## YAgS2 (Imma)
ML-r2SCAN shifted to the HSE06 gap results
n at 589 nm: 2.70

## Li5NpO6 (P-31m)
ML-r2SCAN shifted to the HSE06 gap results
n at 589 nm: 2.08